Crystal, Method, Equilibrium interface separation deq [Å]
V(110)–LiYF4(101) (scheelite type) interface, ML-r2SCAN+rVV10, 1.80
Zn(0001) on ZnTiO3(0001) (ilmenite structure), ML-r2SCAN+rVV10, 2.12
Cd(0001)–LiF(001) (rock salt type) interface, ML-r2SCAN+rVV10, 3.23
Sn(100)–SrSnO3(001) (orthorhombic perovskite type) interface, ML-r2SCAN+rVV10, 1.89
Pt(111)–LaGaO3(010) (orthorhombic perovskite type) interface, ML-r2SCAN+rVV10, 1.94
Ni(001)–Si-ended V3Si(111) (A15 type) interface, ML-r2SCAN+rVV10, 1.33
W(110)–YVO4(100) (zircon type) interface, ML-r2SCAN+rVV10, 1.59
Tl(0001)–RhSi(110) (FeSi type) interface, ML-r2SCAN+rVV10, 1.99
Cr(110)–SrO(001) (rock salt type) interface, ML-r2SCAN+rVV10, 2.48
Mg(0001)–ReB2(11−20) (rhenium diboride type) interface, ML-r2SCAN+rVV10, 1.90
Ag(111)–CaTiO3(100) (orthorhombic perovskite type) interface, ML-r2SCAN+rVV10, 2.26
NiAl(110) on Zr-ended SrZrO3(101) (orthorhombic perovskite structure), ML-r2SCAN+rVV10, 2.13
Cd(0001) on SrF2(111) (fluorite structure), ML-r2SCAN+rVV10, 2.89
Co(0001)–SnO2(100) (rutile type) interface, ML-r2SCAN+rVV10, 1.30
Zn(0001) on YAlO3(100) (orthorhombic perovskite structure), ML-r2SCAN+rVV10, 2.35
Al(111) on ZrO2(001) (baddeleyite structure), ML-r2SCAN+rVV10, 1.69
Mo(110)–Na2O(111) (antifluorite type) interface, ML-r2SCAN+rVV10, 3.04
Fe(110)–B-ended AlB2(0001) (aluminium diboride type) interface, ML-r2SCAN+rVV10, 1.78
Mo(110) on NbC(110) (rock salt structure), ML-r2SCAN+rVV10, 1.81
Ni(001)–YAlO3(010) (orthorhombic perovskite type) interface, ML-r2SCAN+rVV10, 1.60
Re(0001)–WO3(−101) (monoclinic tungsten trioxide type) interface, ML-r2SCAN+rVV10, 1.49
Sn(100) on OsB2(110) (ruthenium diboride structure), ML-r2SCAN+rVV10, 2.24
V(110)–ZrC(110) (rock salt type) interface, ML-r2SCAN+rVV10, 1.45
Ag(001)–CoSi(001) (FeSi type) interface, ML-r2SCAN+rVV10, 2.06